Estimates, from a fitted model

Columns: ML-estimated phonon thermal conductivity [W m⁻¹ K⁻¹]; ML-estimated formation enthalpy [eV atom⁻¹]; ML-estimated average volume per atom [Å³]; ML-estimated bulk modulus [GPa]; ML-estimated Young's modulus [GPa]
TaFeSn | 5.9 -0.08 18.0 150 182
Nb0.8Co0.9SbNi0.1 | 3.19 -0.35 17.5 150 183
LaNi0.76Co0.04Bi2.03 | 1.32 -0.67 26 72 77
Cu$_{0.01}$Bi$_{1.68}$Nd$_{0.32}$TeSe$_2$ | 0.73 -0.52 30 42 52
CaBe$_2$Sb$_2$ | 7.5 -0.43 22 57 77
Sr$_2$Cd$_2$SnP$_4$ | 1.83 -0.70 25 54 80
Eu$_{0.9024}$Sr$_{0.0576}$Fe$_4$Sb$_{11.94}$ (space group No. 204) | 1.60 -0.21 23 90 124
GdTi$_{0.3}$Zr$_{0.7}$O$_3$ | 3.42 -3.68 12.9 150 196
SrAgN | 3.00 -0.40 19.7 69 90
Cr$_3$SbGeSe$_7$ (space group No. 164) | 1.62 -0.56 22 48 63
Ag2HgGeTe4 | 0.400 -0.11 31 42 37.8
NaInCdTe$_3$ | 0.72 -0.60 33 24 26.0
Eu0.874Ca0.046Os4As12.04 (space group Im-3) | 3.91 -0.39 18.5 140 180
Ba$_{0.92}$Os$_4$Si$_{10.836}$Ge$_{1.204}$ | 6.9 -0.37 15.6 160 247
CrGeO3 | 18.9 -2.08 11.2 130 181
LuPd$_{0.89}$Co$_{0.11}$Sb | 3.68 -1.06 22 100 124
K$_4$BiSbPbO$_6$ | 0.85 -1.56 20 29 39.8
ZrCo0.97SbIr0.03 | 12.8 -0.80 18.6 140 204
RuAs0.56Sb2Te0.44 | 2.24 -0.26 23 90 132
VGeTe$_3$ | 2.04 -0.34 27 37 44.5
CsPt$_2$S$_3$ | 4.56 -0.72 26 30 31.5
BiHfNi | 4.00 -0.41 19.3 110 131
EuPt1.95As1.8P0.2 | 2.30 -0.90 18.8 110 101
Zr5Sb3Pd | 4.13 -0.90 21 120 163
Ho2Ru2C3 | 9.2 -0.46 14.0 170 179
Lu$_{0.25}$Sc$_{0.75}$SiAu | 6.9 -0.80 17.7 120 170
Nb$_{0.85}$CoP$_{0.9}$Si$_{0.1}$ | 8.4 -0.85 12.8 220 312
Sr5Ga2Sb6 (space group Pbam) | 1.02 -0.91 32 40 57
Ba$_2$Li$_2$P$_3$ | 2.02 -1.03 24 41 70
Ba$_2$ZrSe$_2$S$_2$ | 1.48 -2.14 29 57 68
CoSb$_6$Pd | 2.43 -0.21 24 90 103
CeCuAs$_2$ | 3.68 -0.94 20 90 110